Formula  Space group  Case  Functional  Formation energy [eV]
Ra3In2O6  I4/mmm  neutral O vacancy, μ_O at the O-rich limit  ML-r2SCAN  3.48